Estimates from a network trained on simulations for real and hypothetical materials (not calculations)

With ML-r²SCAN, we obtain for PtCsNiCd (F-43m) a bulk elastic modulus of 43.4 GPa.